ML estimates for possibly hypothetical materials:

Calculations on a (011) slab of Ta3Y5 [Immm] with ML-r2SCAN meta-GGA yield a surface energy of 1.25 J m⁻².

With ML-r2SCAN+rVV10, we obtain for the Cd(0001)–monolayer BiOCl interface an unrelaxed work of separation W_sep of 0.31 J m⁻².

With ML-r2SCAN+rVV10, we obtain for Ag2ZnGeSe2S2 [C2] a bulk modulus B0 of 61 GPa.

With ML-HSE06+SOC, we obtain for In0.3125Ga0.6875P/In0.3125Ga0.6875As0.9375P0.0625 on AlAs0.66Sb0.34(110) (remark: this method failed a lab check) a conduction band step from the first layer to the second layer of -0.30 eV.

With ML-r2SCAN meta-GGA, we obtain for the (111) surface of Fe4CuNi7Rh6 [Pmmm] a work function Φ of 4.56 eV.

Calculations on ordered Pd2Sb0.5As0.5 [Cmc21] with ML-r2SCAN meta-GGA yield an unscreened plasma frequency of 3.37 eV.

Calculations on a dilute Zr solute in Ta [P63/mmc] with ML-r2SCAN meta-GGA yield a heat of solution with respect to the pure elemental solute of 0.47 eV.

Calculations on Ba2PdF6(100) [Cmce] covered by GeTe(11-20) [R3m] with ML-r2SCAN+rVV10 (remark: this method failed a lab check) yield a work of separation (WoS) of 0.53 J m⁻².

Calculations on F_Se in RbAgSe4 [P212121] with ML-DD-RSH-CAM (remark: further charges may be stable) yield an ε(+/0) − Ev of 0.63 eV.

With ML-r2SCAN, quasi-harmonic to first order, we obtain for Zr9Sc3Sn4C3N [Fm-3m] a direction-averaged linear expansion coefficient αL(300 K) computed with the r2SCAN functional of 8.0 ppm/K.

Calculations on the interface of KTaxSb1−xO3 (x = 0.5) with LaGaO3 on a (001) CaTiO3 substrate with an ML model of a dielectric-dependent hybrid+SOC (remark: this method failed a lab check) yield a conduction band step from the first layer to the second layer of 0.73 eV.

Calculations on the (10-12) surface of CaTaN2 [P63/mmc] with ML-r2SCAN meta-GGA yield a surface energy of 1.40 J m⁻².